Q: What does ML-r2SCAN give for orthorhombic intermetallic Mg6Co2In (Immm)?
A: The interband contribution to ε2 at 3 eV is 11.3.

Task: estimate the ML-r2SCAN result for Co3RuNi4 (P4/mmm).
Answer: interband contribution to ε2 at 0.75 eV 68

Task: estimate the ML-r2SCAN result for orthorhombic NbW6C (niobium tungsten carbide) (Cmmm).
Answer: minimum plasma energy ħω_p 4.94 eV

Q: What does ML-r2SCAN+rVV10 give for Gd5Sn3 (P63/mcm)?
A: The K is 60 GPa.